Estimated by a model fitted to DFT

[surrogate HSE06] hexagonal lanthanum oxide [P3̄m1], Ti-As pair (TiLa–AsO): pairing energy (neutral pair from neutral constituents, isolated defects minus complex) = 2.42 eV
[surrogate HSE06] ZrSiO₄ (zirconium silicate) [I4₁/amd], vacancy-Ba pair (VO–BaZr): pairing energy (neutral pair from neutral constituents, isolated defects minus complex) = 6.51 eV
[ML-HSE06] c-indium oxide, Sb-Ga pair (SbIn–GaIn): pairing energy (EF = Ev + Eg/2, isolated defects minus complex) = 0.07 eV
[surrogate HSE06] cassiterite (stannic oxide), rhenium-for-tin substitution neighboring a calcium-for-tin substitution: pairing energy ((Ca_Sn–Re_Sn) (q = +2) formed from Ca_Sn (q = -1) + Re_Sn (q = +3), isolated defects minus complex) = 1.94 eV
[surrogate HSE06] monoclinic hafnium oxide, O-Cu pair (Oᵢ–Cuᵢ): pairing energy (EF = Ev + Eg/2, isolated defects minus complex) = 1.04 eV
[ML-HSE06] wurtzite AlN [P63mc], As on Al's site next to Ca on Al's site: pairing energy (neutral pair from neutral constituents, isolated defects minus complex) = 2.9 eV
[estimated HSE06] rhombohedral LaAlO3 [R-3c], Ti on Al's site next to a vacancy of Al: pairing energy (neutral pair from neutral constituents, isolated defects minus complex) = 3.31 eV
[ML-HSE06] diamond cubic silicon [Fd3̄m], vanadium at an interstitial site complexed with Cr at an interstitial site: pairing energy ((Crᵢ–vanadiumᵢ) (q = +1) formed from Crᵢ (q = +1) + vanadiumᵢ (q = 0), isolated defects minus complex) = 1.03 eV
[ML-estimated HSE06] BN [F-43m], Al on B's site next to Ba on B's site: pairing energy ((Al_B–Ba_B) (q = -1) formed from Al_B (q = 0) + Ba_B (q = -1), isolated defects minus complex) = -0.05 eV
[ML-predicted HSE06] beta-silicon nitride [P6₃/m], Ga-As pair (GaSi–AsN): pairing energy ((As_N–Ga_Si) (q = +1) formed from As_N (q = +1) + Ga_Si (q = 0), isolated defects minus complex) = 1.93 eV
[estimated HSE06] α-germanium, Li-P pair (Liᵢ–P_Ge): pairing energy ((P_Ge–Liᵢ) (q = +2) formed from P_Ge (q = +1) + Liᵢ (q = +1), isolated defects minus complex) = -0.38 eV
[surrogate HSE06] wurtzite gallium nitride, Si-P pair (SiN–PN): pairing energy ((P_N–Si_N) (q = +1) formed from P_N (q = 0) + Si_N (q = +1), isolated defects minus complex) = 0.84 eV
[ML-predicted HSE06] HfZrO4 [Pc], As on O's site next to interstitial Li, an ordered alloy: pairing energy ((As_O–Liᵢ) (q = +2) formed from As_O (q = +1) + Liᵢ (q = +1), isolated defects minus complex) = 0.19 eV
[ML-estimated HSE06] 4H-SiC [P63mc], Sc on Si's site next to interstitial Co: pairing energy ((Sc_Si–Coᵢ) (q = -1) formed from Sc_Si (q = -1) + Coᵢ (q = 0), isolated defects minus complex) = 0.58 eV
[surrogate HSE06] MgO (magnesium oxide) [Fm3̄m], vacancy-Se pair (VO–SeO): pairing energy (p-type limit, EF = Ev, isolated defects minus complex) = -0.83 eV
[ML-HSE06] wurtzite beryllium oxide, Ta-Li pair (TaBe–LiBe): pairing energy (neutral pair from neutral constituents, isolated defects minus complex) = 7.28 eV
[ML-predicted HSE06] theta-alumina, Lu-C pair (LuAl–CAl): pairing energy (neutral pair from neutral constituents, isolated defects minus complex) = 0.56 eV
[ML-predicted HSE06] tetragonal strontium titanate [I4/mcm], Mg-Fe pair (MgTi–FeTi): pairing energy ((Fe_Ti–Mg_Ti) (q = -4) formed from Fe_Ti (q = -2) + Mg_Ti (q = -2), isolated defects minus complex) = -0.29 eV
[ML-predicted HSE06] low quartz (silica), Na-vacancy pair (Naᵢ–V_O): pairing energy ((V_O–Naᵢ) (q = +1) formed from V_O (q = 0) + Naᵢ (q = +1), isolated defects minus complex) = -0.02 eV
[ML-HSE06] C [Fd-3m], Mn on C's site next to a vacancy of C: pairing energy ((Mn_C–V_C) (q = 0) formed from Mn_C (q = +1) + V_C (q = -1), isolated defects minus complex) = 9.03 eV
[ML-HSE06] monoclinic ZrO2 [P21/c], Be on Zr's site next to interstitial O: pairing energy ((Be_Zr–Oᵢ) (q = 0) formed from Be_Zr (q = 0) + Oᵢ (q = 0), isolated defects minus complex) = 1.8 eV
[ML-estimated HSE06] rutile germanium dioxide, Na-Sc pair (Naᵢ–Sc_Ge): pairing energy ((Sc_Ge–Naᵢ) (q = +1) formed from Sc_Ge (q = 0) + Naᵢ (q = +1), isolated defects minus complex) = 0.31 eV
[ML-estimated HSE06] wurtzite zinc oxide, H-Hf pair (Hᵢ–Hf_Zn): pairing energy (neutral pair from neutral constituents, isolated defects minus complex) = -0.4 eV
[ML-estimated HSE06] zinc-blende GaAs [F-43m], Ag on Ga's site next to Se on As's site: pairing energy (EF = Ev + Eg/2, isolated defects minus complex) = 0.93 eV